Estimates from a network trained on simulations for real and hypothetical materials

crystal, symmetry, theory, remark, result
RaGeF6, R-3, ML-r2SCAN, -, static dielectric constant 7.5
a-Pb0.34B0.34Si0.32OxNy (N/(N+O) = 0.15), -, ML-r2SCAN+rVV10, a learned potential made the glass, ρ 4.86 g/cm³